Rough figures, taken from calculations and perturbed at random

A vacancy on the C sublattice next to the O-on-C substitution in 4H-SiC was studied in approximate HSE06, where its reaction energy gain for O_C(0) + v_C(0) → O_C–v_C(0) equals 3.02 eV.